Compound; Symmetry; Method; Spin-orbit-induced spin splitting in the valence band [meV]
Na4P2Se6; Cmce; ML-r2SCAN with spin–orbit coupling; 0.00
CaNb2O11PV; P-42_1m; ML-r2SCAN with spin–orbit coupling; 0.02
CuF14Sr3Zn3; I4_1/a; ML-r2SCAN with spin–orbit coupling; 0.00
AlCsO7P2; Imma; ML-r2SCAN with spin–orbit coupling; 0.00